These calculated values have been blurred a little, so none is exact

- 4H-SiC, P atom occupying a Si site paired with an extra, interstitial C atom: approximate HSE06 binding energy for P_Si(+1) + C_i(-1) → P_Si–C_i(0) 1.21 eV
- diamond cubic Si (space group Fd-3m), Pt_Si substitution paired with an extra, interstitial Li atom: approximate HSE06 complex binding energy for total charge +1 0.26 eV